Estimated by a model fitted to DFT

4H-SiC in P6_3mc, scandium–chlorine complex (Sc_Si–Cl_C) / estimated HSE (remark: shallow levels aren't counted) / (2+/+) level relative to the valence band maximum: 2.3 eV
corundum (Al2O3), chromium–magnesium complex (Cr_i–Mg_Al) / surrogate HSE (remark: shallow levels aren't counted) / (3+/2+) level relative to the valence band maximum: 0 eV
monoclinic ZrO2 in P21/c, interstitial H next to interstitial vanadium (V, which isn't a vacancy) / surrogate HSE (remark: shallow levels aren't counted) / (0/−) level relative to the valence band maximum: 4.53 eV
ferroelectric orthorhombic HfO2, chromium–bromine complex (Cr_i–Br_O) / ML-predicted HSE (remark: shallow levels aren't counted) / (−/2−) level relative to the valence band maximum: 5.36 eV